| Compound | Space group | Functional | Electronic density of states N(E_F) with SO coupling [per eV per atom] |
|---|---|---|---|
| Pt2IrSn | P4/mmm | ML-r2SCAN | 0.568 |